compound  space group  theory  interband ε2 (1.5 eV)
Ba7Ca2La14MgPt16  P-6m2  ML-r2SCAN meta-GGA  20.3
Ca15Al8Sn4Pd5  Pm-3m  ML-r2SCAN meta-GGA  20.2
BiScGa2  P4/mmm  ML-r2SCAN meta-GGA  35.8
PdInSn  F-43m  ML-r2SCAN meta-GGA  12.6
Yb2Ce4Ga9Rh2  R-3m  ML-r2SCAN meta-GGA  30.6
Chevrel-phase BiMo6Se8  -  ML-r2SCAN meta-GGA  7.8
ScIrAl  Pnma  ML-r2SCAN meta-GGA  24.3
La2Ag2SnP2Se3  Imm2  ML-r2SCAN meta-GGA  5.20